Surrogate-model predictions

| formula | theory | remark | separation work [J/m2] |
|---|---|---|---|
| Zr5Si3(0001) (P63/mcm)/LaCu2(10-11) (P6/mmm) | ML-predicted r²SCAN+rVV10 | - | 2.58 |
| P6/mmm HfB2(11-20) on Pm-3m RuAl(100) | ML-predicted r²SCAN+rVV10 | - | 6.34 |
| TaNi3(010) (Pmmn)/lanthanum oxyfluoride (100) (P4/nmm) | ML-predicted r²SCAN+rVV10 | this method failed a lab check: work of separation | 1.95 |
| niobium phosphide (001) (I41md)/calcium(111) (Fm-3m) | ML-predicted r²SCAN+rVV10 | - | 2.26 |
| terbium monotelluride (100) (Fm-3m)/cadmium sulfide (11-20) (P63mc) | ML-predicted r²SCAN+rVV10 | this method failed a lab check: work of separation | 0.7 |
| BiTi8O7(010) (Cmmm)/lanthanum phosphide (100) (Fm-3m) | ML-predicted r²SCAN+rVV10 | this method failed a lab check: work of separation | 1.01 |
| Pm-3m TiRu(110) on P63/mmc C(0001) | ML-predicted r²SCAN+rVV10 | - | 1.18 |
| BaNbO3(100) (Pm-3m)/potassium hexafluorosilicate (110) (Fm-3m) | ML-predicted r²SCAN+rVV10 | this method failed a lab check: work of separation | 0.58 |